amorphous Y-Ni-La (35 at.% Ni and 6 at.% La, balance Y) by ML-DFT-r2SCAN (remark: a learned potential made the glass) => formation energy -0.13 eV/atom
amorphous Ta-Se-Mg (32 at.% Se and 31 at.% Mg, balance Ta) by ML-r²SCAN+rVV10 (remark: a learned potential made the glass) => formation energy -0.56 eV/atom
amorphous indium gallium germanium oxide (In<sub>0.59</sub>Ga<sub>0.28</sub>Ge<sub>0.13</sub>O<sub>1.565</sub>) by ML-r²SCAN+rVV10 (remark: a learned potential made the glass) => formation energy -1.83 eV/atom
amorphous As-Ge-Se (35 at.% Ge and 18 at.% Se, balance As) by ML-r²SCAN+rVV10 (remark: a learned potential made the glass) => formation energy 0.03 eV/atom